Surrogate-model predictions

At the estimated r²SCAN+rVV10 level, cubic LaZn(100)/stannite Cu2CdGeTe4(001) (remark: this method failed a lab check: work of separation) shows an ideal work of separation (W_sep) of 2.13 J m-2.

At the estimated r²SCAN+rVV10 level, bcc Cs(111)/β-ThCl4(100) (remark: this method failed a lab check: work of separation) shows an ideal work of separation (W_sep) of 0.81 J m-2.

At the estimated r²SCAN+rVV10 level, hexagonal Ta2AlC(0001)/tetragonal FePt(100) shows an ideal work of separation (W_sep) of 5.6 J m-2.

According to estimated r²SCAN+rVV10, cubic Laves phase YNi2(110)/NaTl-type LiGa(110) has an ideal work of separation (W_sep) of 2.66 J m-2.

According to estimated r²SCAN+rVV10, hexagonal Cd(0001)/orthorhombic Rb2Se3(010) (remark: this method failed a lab check: work of separation) has an ideal work of separation (W_sep) of 0.39 J m-2.

According to estimated r²SCAN+rVV10, P4/nmm CuMnAs(100) on P6/mmm YCo5(0001) has an ideal work of separation (W_sep) of 3.36 J m-2.

At the estimated r²SCAN+rVV10 level, orthorhombic Pd2B(101)/cubic Laves phase ZrW2(100) shows an ideal work of separation (W_sep) of 4.58 J m-2.

According to estimated r²SCAN+rVV10, hcp Os(0001)/α-Cr2O3(0001) (remark: this method failed a lab check: work of separation) has an ideal work of separation (W_sep) of 2.85 J m-2.

At the estimated r²SCAN+rVV10 level, tetragonal TaP(101)/trigonal CuScS2(11-20) (remark: this method failed a lab check: work of separation) shows an ideal work of separation (W_sep) of 1.37 J m-2.

According to estimated r²SCAN+rVV10, Pnma IrSi(011) on R3m Sb2TeSe2(0001) (remark: this method failed a lab check: work of separation) has an ideal work of separation (W_sep) of 0.62 J m-2.

According to estimated r²SCAN+rVV10, tetragonal TaO2(100)/orthorhombic Co2Si(101) has an ideal work of separation (W_sep) of 2.06 J m-2.

According to estimated r²SCAN+rVV10, hexagonal WC(10-10)/cubic Xe(100) (remark: this method failed a lab check: work of separation) has an ideal work of separation (W_sep) of 0.34 J m-2.

According to estimated r²SCAN+rVV10, B1 KI(100)/cubic RbH(100) has an ideal work of separation (W_sep) of 0.18 J m-2.

According to estimated r²SCAN+rVV10, Fm-3m KI(110) on I4/mmm Sr4As2O(001) has an ideal work of separation (W_sep) of 0.32 J m-2.

At the estimated r²SCAN+rVV10 level, rhombohedral CsICl2(01-12)/trigonal SnS2(0001) shows an ideal work of separation (W_sep) of 0.14 J m-2.

At the estimated r²SCAN+rVV10 level, cubic Sc3InN(110)/tetragonal Nb5Te4(110) shows an ideal work of separation (W_sep) of 1.42 J m-2.

At the estimated r²SCAN+rVV10 level, Sb(0001) on HfO2(100) (polar orthorhombic hafnia structure) (remark: this method failed a lab check: a work of adhesion's change between two substrates) shows a separation work of 0.36 J m-2.

At the estimated r²SCAN+rVV10 level, fcc Co(100)/TiSi2(111) (Fddd) shows an ideal work of separation (W_sep) of 3.95 J m-2.

According to estimated r²SCAN+rVV10, rhombohedral Ti5Al2C3(0001)/rhombohedral Al2O3(01-12) (remark: this method failed a lab check: work of separation) has an ideal work of separation (W_sep) of 2.51 J m-2.

At the estimated r²SCAN+rVV10 level, cubic Laves phase YPt2(111)/B2 ErMg(110) shows an ideal work of separation (W_sep) of 3.43 J m-2.

At the estimated r²SCAN+rVV10 level, CsCl-type LiTl(110)/hexagonal NbAu2(10-10) shows an ideal work of separation (W_sep) of 2.64 J m-2.

According to estimated r²SCAN+rVV10, Fm-3m Ag(110) on P4/mbm Mo3B2(201) has an ideal work of separation (W_sep) of 2.47 J m-2.

At the estimated r²SCAN+rVV10 level, P3221 SiO2(10-11) on P2/c MgWO4(11-1) shows an ideal work of separation (W_sep) of 1.8 J m-2.

According to estimated r²SCAN+rVV10, monoclinic CoGe(110)/orthorhombic YGe(010) has an ideal work of separation (W_sep) of 2.69 J m-2.

At the estimated r²SCAN+rVV10 level, antifluorite Ir2P(111)/cubic GaAs(111)B (remark: this method failed a lab check: work of separation) shows an ideal work of separation (W_sep) of 2.65 J m-2.

At the estimated r²SCAN+rVV10 level, η′-Cu6Sn5(110)/face-centered cubic Ni(111) shows an ideal work of separation (W_sep) of 2.95 J m-2.

At the estimated r²SCAN+rVV10 level, α-Ta(110)/tetragonal MgSiAs2(110) (remark: this method failed a lab check: work of separation) shows an ideal work of separation (W_sep) of 2.66 J m-2.

According to estimated r²SCAN+rVV10, NaTl-type LiGa(111)/orthorhombic MgB4(100) (remark: this method failed a lab check: work of separation) has an ideal work of separation (W_sep) of 1.64 J m-2.

According to estimated r²SCAN+rVV10, face-centered cubic Ag(100)/tetragonal RbN3(101) (remark: this method failed a lab check: work of separation) has an ideal work of separation (W_sep) of 0.4 J m-2.

According to estimated r²SCAN+rVV10, CaCu5-type ThIr5(0001)/cubic BaO(100) (remark: this method failed a lab check: work of separation) has an ideal work of separation (W_sep) of 1.46 J m-2.

According to estimated r²SCAN+rVV10, Cu(001) in contact with BaWO4(101) (remark: this method failed a lab check: a work of adhesion's change between two substrates) has a separation work of 0.57 J m-2.

According to estimated r²SCAN+rVV10, hexagonal Nb5N6(0001)/rhombohedral HgIn(11-20) has an ideal work of separation (W_sep) of 1.88 J m-2.